Machine-learning estimates, not calculations

crystal; method; remark; work of separation per unit area [J m-2]
cubic MgAg(100)/hexagonal CdS(11-20); ML-estimated r2SCAN+rVV10; this method failed a lab check: work of separation; 1.07
L12 CuAu3(100)/orthorhombic Pd3Te2(110); ML-estimated r2SCAN+rVV10; -; 2.2
tetragonal HgCdTe2(112) [zincblende (110)]/ε-GaSe(0001); ML-estimated r2SCAN+rVV10; -; 0.19
cubic SrS(100)/tetragonal FeF2(001); ML-estimated r2SCAN+rVV10; -; 0.97
tetragonal AgGaSe2(110)/rhombohedral RbErO2(0001); ML-estimated r2SCAN+rVV10; -; 0.29
cubic HfRu(100)/orthorhombic Cu2SnTe3(010); ML-estimated r2SCAN+rVV10; -; 2.68
cubic Xe(110)/monoclinic ZrO2(11-1); ML-estimated r2SCAN+rVV10; -; 0.18
cubic BaSnO3(110)/cubic RbI(110); ML-estimated r2SCAN+rVV10; -; 0.62
Pm-3m MgPd(110) on Cmcm Hf3AlN(001); ML-estimated r2SCAN+rVV10; -; 2.63
tetragonal SnO2(100)/α-BiTaO4(110); ML-estimated r2SCAN+rVV10; -; 1.78
hexagonal Be(10-10)/tetragonal AlGaAs2(100) [zincblende (110)]; ML-estimated r2SCAN+rVV10; this method failed a lab check: work of separation; 1.49
tetragonal Cu2ZnGeSe4(001)/cubic AgBr(100); ML-estimated r2SCAN+rVV10; -; 0.59
cubic ScAuSn(110)/cubic BP(110); ML-estimated r2SCAN+rVV10; -; 1.9
I-43d Y2C3(100) on Fm-3m Co2FeGa(100); ML-estimated r2SCAN+rVV10; -; 2.82
cubic ScPt3(100)/AlB2-type YSi2(10-10); ML-estimated r2SCAN+rVV10; -; 5.08
Pm-3m HoRh(110) on Pm-3m MgAu(110); ML-estimated r2SCAN+rVV10; -; 2.47
orthorhombic Pd2B(010)/rhombohedral HgIn(11-20); ML-estimated r2SCAN+rVV10; -; 2.34
Im-3m V(110) on Imm2 Cu2GeTe3(121); ML-estimated r2SCAN+rVV10; -; 2.75
hexagonal WC(10-11)/fcc Pd(111); ML-estimated r2SCAN+rVV10; -; 4.54
orthorhombic Sr3Sn2O7(100)/tetragonal PrSF(001); ML-estimated r2SCAN+rVV10; -; 0.94
Pm-3m NbRh3(100) on Pm-3m CuAu3(110); ML-estimated r2SCAN+rVV10; -; 4.09
Cmcm TiSi2(010) on Fm-3m InTe(110); ML-estimated r2SCAN+rVV10; -; 1.7
Pnma NiGe(001) on Pnma Ca2SiO4(100); ML-estimated r2SCAN+rVV10; this method failed a lab check: work of separation; 1.16
I222 Ag2BaSnS4(100) on R-3m NaN3(01-12); ML-estimated r2SCAN+rVV10; -; 0.33
bcc V(110)/cubic Ge(110); ML-estimated r2SCAN+rVV10; this method failed a lab check: work of separation; 3.48
orthorhombic Pd3B(001)/cubic ZrRu(110); ML-estimated r2SCAN+rVV10; -; 4.07
B2 HoRh(110)/rhombohedral KLaO2(10-14); ML-estimated r2SCAN+rVV10; this method failed a lab check: work of separation; 0.94
cubic HfRu(110)/tetragonal CuMnAs(001); ML-estimated r2SCAN+rVV10; -; 3.81
P6/mmm HfB2(0001) on P-421m BaTe3(101); ML-estimated r2SCAN+rVV10; this method failed a lab check: work of separation; 2.99
P63/mmc MoS2(0001) on R-3m Ba3As2O8(0001); ML-estimated r2SCAN+rVV10; -; 0.34
hexagonal Ru2B3(10-12)/tetragonal SnO2(101); ML-estimated r2SCAN+rVV10; this method failed a lab check: work of separation; 2.67
cubic SrHg(100)/tetragonal CuAu(001); ML-estimated r2SCAN+rVV10; -; 2.33